# ML estimates

Formula & Method & Remark & Estimated Tauc band gap [eV] \\
\hline
barium hafnium oxynitride glass (Ba$_{0.89}$Hf$_{0.11}$O$_{0.951}$N$_{0.106}$) & ML-r2SCAN with HSE06's shift & a learned potential made the glass; this method failed a lab check & 3.0 \\
silicon strontium tin oxynitride glass (Si$_{0.57}$Sr$_{0.28}$Sn$_{0.15}$O$_{0.933}$N$_{0.525}$) & ML-r2SCAN with HSE06's shift & a learned potential made the glass; this method failed a lab check & 3.9 \\
Ta$_{0.87}$Y$_{0.13}$O$_{2.37}$ glass & ML-r2SCAN with HSE06's shift & a learned potential made the glass; this method failed a lab check & 4.7 \\
Ge$_{0.3}$Ag$_{0.26}$Te$_{0.25}$Se$_{0.19}$ glass & ML-r2SCAN with HSE06's shift & a learned potential made the glass; this method failed a lab check & 0.5 \\
Sn$_{0.64}$Si$_{0.29}$W$_{0.07}$O$_{2.07}$ glass & ML-r2SCAN with HSE06's shift & a learned potential made the glass; this method failed a lab check & 3.3 \\
Se$_{0.85}$Ge$_{0.09}$S$_{0.06}$ glass & ML-r2SCAN with HSE06's shift & a learned potential made the glass; this method failed a lab check & 1.6 \\
amorphous Ge34Sb13Se53 & ML-r2SCAN with HSE06's shift & a learned potential made the glass; this method failed a lab check & 1.0 \\
amorphous Cu49Ni29P22 oxide & ML-r2SCAN with HSE06's shift & a learned potential made the glass; this method failed a lab check & 3.8 \\
Ge$_{0.35}$Ga$_{0.33}$Si$_{0.16}$Te$_{0.16}$ glass & ML-r2SCAN with HSE06's shift & a learned potential made the glass; this method failed a lab check & 0.7 \\
Se$_{0.5}$Ag$_{0.18}$S$_{0.17}$La$_{0.15}$ glass & ML-r2SCAN with HSE06's shift & a learned potential made the glass; this method failed a lab check & 1.3 \\
(Al$_2$O$_3$)$_{0.402}$(B$_2$O$_3$)$_{0.308}$(ZrO$_2$)$_{0.291}$ glass & ML-r2SCAN with HSE06's shift & a learned potential made the glass; this method failed a lab check & 5.6 \\
amorphous Ge65Zr26H9 oxide & ML-r2SCAN with HSE06's shift & a learned potential made the glass; this method failed a lab check & 5.1 \\
Nb$_{0.55}$Li$_{0.23}$Al$_{0.22}$O$_{1.82}$ glass & ML-r2SCAN with HSE06's shift & a learned potential made the glass; this method failed a lab check & 4.4 \\
Al$_{0.74}$Hf$_{0.17}$Ga$_{0.09}$O$_{1.58}$ glass & ML-r2SCAN with HSE06's shift & a learned potential made the glass; this method failed a lab check & 5.6 \\
Hf$_{0.31}$Y$_{0.27}$Ti$_{0.23}$Al$_{0.19}$O$_{1.77}$ glass & ML-r2SCAN with HSE06's shift & a learned potential made the glass; this method failed a lab check & 4.5 \\
Se$_{0.6}$S$_{0.22}$Ge$_{0.18}$ glass & ML-r2SCAN with HSE06's shift & a learned potential made the glass; this method failed a lab check & 1.9 \\
Te$_{0.42}$Al$_{0.41}$Sc$_{0.17}$ glass & ML-r2SCAN with HSE06's shift & a learned potential made the glass; this method failed a lab check & 1.7 \\
Se$_{0.56}$Te$_{0.19}$Hf$_{0.18}$Cr$_{0.07}$ glass & ML-r2SCAN with HSE06's shift & a learned potential made the glass; this method failed a lab check & 1.3 \\
Te$_{0.7}$Ge$_{0.14}$Sb$_{0.08}$Se$_{0.08}$ glass & ML-r2SCAN with HSE06's shift & a learned potential made the glass; this method failed a lab check & 0.6 \\
Se$_{0.92}$Bi$_{0.08}$ glass & ML-r2SCAN with HSE06's shift & a learned potential made the glass; this method failed a lab check & 1.3 \\
amorphous Al64Mg36 oxynitride with 47% N & ML-r2SCAN with HSE06's shift & a learned potential made the glass; this method failed a lab check & 3.7 \\
Na$_{0.4}$Ti$_{0.28}$Ba$_{0.26}$Al$_{0.06}$O$_{1.11}$ glass & ML-r2SCAN with HSE06's shift & a learned potential made the glass; this method failed a lab check & 4.6 \\
zirconium boron oxynitride glass (Zr$_{0.88}$B$_{0.12}$O$_{1.137}$N$_{0.535}$) & ML-r2SCAN with HSE06's shift & a learned potential made the glass; this method failed a lab check & 3.4 \\
Se$_{0.45}$Te$_{0.32}$Sb$_{0.23}$ glass & ML-r2SCAN with HSE06's shift & a learned potential made the glass; this method failed a lab check & 0.8 \\